Calculated results with some random noise added

Q: What does approximate DFT-HSE06 give for a complex of a La-for-Hf substitution and a N-for-O substitution (La(Hf)–N(O)) in monoclinic HfO2?
A: The binding energy of the complex for La(Hf)′ + N(O)′ ⇌ (La(Hf)-N(O))′′ (energy cost of separating the pair) is -0.42 eV.

Task: estimate the approximate DFT-HSE06 result for a complex of a S-for-O substitution and a Zr-for-Si substitution (S(O)–Zr(Si)) in alpha-quartz SiO2.
Answer: binding energy of the complex for neutral pair from neutral constituents (energy cost of separating the pair) 0.17 eV

Task: estimate the approximate DFT-HSE06 result for diffusion of interstitial Ru in C (space group Fd-3m, #227) (diamond-cubic, net charge 0, unpaired electrons: 2) (remark: If the spin changes on the way, to 0 unpaired electrons, the barrier in r2SCAN could be as low as 4.01 eV; If the spin changes on the way, to 0 unpaired electrons, the barrier in HSE06 could be as low as 3.85 eV).
Answer: E_mig for 3D diffusion 4.57 eV

Task: estimate the approximate DFT-HSE06 result for N on O's site next to Ta on Hf's site in HfZrO4 (space group Pc) (an ordered alloy) (remark: the host may rearrange around N_O–Ta_Hf(+6); N_O–Ta_Hf(+6) may not be converged).
Answer: (6+/4+) charge transition level above the VBM 1.38 eV

Task: estimate the approximate DFT-HSE06 result for a Hf-for-Al substitution (Hf(Al)) in alpha-Al2O3 (space group R-3c, #167) (remark: some electrons of Hf_Al(-2) may be the host's own).
Answer: (1−/2−) charge transition level above the VBM 8.33 eV

Q: What does approximate DFT-HSE06 give for a complex of a Mg-for-In substitution and a P antisite on the In site (Mg(In)–P(In)) in zinc-blende InP (space group F-43m, #216)?
A: The (0/1−) charge transition level above the VBM is 1.43 eV.

Task: estimate the approximate DFT-HSE06 result for a complex of Sn at a substitutional site and the Co interstitial (Sn(Si)–Co(i)) in diamond cubic Si.
Answer: binding energy of the complex for EF = Ev + Eg/2 (energy cost of separating the pair) -0.12 eV

Q: What does approximate DFT-HSE06 give for a complex of a Sn-for-Ga substitution and a Sn-for-Ga substitution (Sn(Ga)–Sn(Ga)) in hexagonal GaN?
A: The binding energy of the complex for Sn(Ga)• + Sn(Ga)• + e⁻ ⇌ (Sn(Ga)-Sn(Ga))• (energy cost of separating the pair) is -0.79 eV.